This document contains no calculations or measurements, only machine-learned estimates of what each named method would give. Some random noise has been added.

Density functional theory with ML-HSE06 puts the neutral-pair binding energy for the first-neighbour pair formed by Br occupying one Se site and an added Co atom on top of the layer in monolayer WSe2 at 2.2 eV.
If you need the binding energy (cost of moving the two defects far apart, all species neutral) for WSe2 (P63/mmc) in which the W monovacancy has captured an extra Ag atom between lattice sites, ML-HSE06 gives 1.64 eV.
The pair binding strength (energy by which the neutral pair lies below its separate neutral constituents) for the W interstitial immediately neighbouring a single Cl atom replacing Se in ZnSe (F-43m), according to ML-HSE06, is about -0.1 eV.
The ML-HSE06 result for the pairing energy (isolated neutral defects minus neutral pair, positive if bound) of the C-on-Se substitution and an extra B atom between lattice sites in adjacent positions in the ZnSe (F-43m) lattice is 4.87 eV.
With the ML-HSE06 functional, the binding energy (separated minus paired, all defects neutral) for the 1NN complex of an extra Sc atom between lattice sites with Sr at a site normally held by La in La2O3 (P-3m1) works out to about 4.9 eV.
Using ML-HSE06, we find that the binding energy (energy released when two neutral defects form a neutral pair) for a defect pair in θ-Al2O3 with an extra Pt atom between lattice sites next to the Se_O substitutional defect is -0.4 eV.
For a pair of adjacent defects in anatase TiO2 comprising P substituting for Ti and Te on the O sublattice, we find the ML-HSE06 pair binding strength (energy by which the neutral pair lies below its separate neutral constituents) to be about 1.5 eV.
The ML-HSE06 result for the binding energy (neutral pair relative to its separate neutral parts, positive if bound) of the nearest-neighbour pair of one N atom in an interstitial position and one Ga atom in place of a host B atom in cubic BN is 0.4 eV.
The ML-HSE06 functional places the pairwise binding energy for C at a site normally held by S next to N on the S sublattice in monolayer MoS2 (remark: all defects neutral) at 1.65 eV.
Q: What is the ML-HSE06 defect-pair binding energy for a single Sb atom replacing O next to one Hf atom in an interstitial position in orthorhombic Si2N2O (remark: all defects neutral)? A: about 4.8 eV.
The table lists the ML-HSE06 complex binding energy (sum of the two neutral formation energies minus that of the neutral pair) for bulk 2H-MoS2 with the C_i defect sitting right next to the Ni_i defect as about 0.4 eV.
We report the ML-HSE06 neutral complex binding energy for the nearest-neighbour configuration of a single Sb atom replacing Si and a single O atom replacing C in SiC (P63mc) as 1.48 eV.
When the 1NN complex of the F_i defect with a single Na interstitial in C (Fd-3m) is treated with ML-HSE06, the pair binding strength (energy by which the neutral pair lies below its separate neutral constituents) is 5.4 eV.
For interstitial Al and Cl substituting for O on neighbouring sites in anatase TiO2 (remark: all defects neutral), we find the ML-HSE06 pair binding energy to be -0.88 eV.
